Estimates, from a fitted model

Columns: ML-estimated heat of formation [eV/atom]; ML-estimated volume per atom [Å³/atom]; ML-estimated bulk modulus K [GPa]; ML-estimated Debye temperature θ_D [K]; ML-estimated Young's modulus [gigapascals]
Y3O4 | -3.91 14.93 146 477 170
WK3S3N | -1.07 27.0 19.2 184 22
LaH2Br | -1.30 17.98 38.2 257 58
NiCeFe | -0.28 16.63 95 222 80
ClF | -0.50 20.0 7.7 167 13
SiHg2S4 | -0.50 22.8 42.2 189 46
TeTi4O4 | -2.60 13.04 134 456 180
Y4C3 | -0.53 18.33 87 334 90
ZrC0.495Cu0.495 | -0.60 15.87 135 357 160
GaGd2 | -0.54 26.7 52 215 74
Zr0.75Te0.25Br3.1 | -1.46 33.1 11.6 132 18
CrSiIr2 | -0.45 13.35 268 330 290
niobium(III) oxide | -2.56 12.10 179 504 230
Sn2Cd | 0.00 26.0 46.3 149 35
BiSn2SbTe2I10 | -0.41 40.7 15.6 115 20
Sn2CrO5 | -2.02 12.22 137 455 180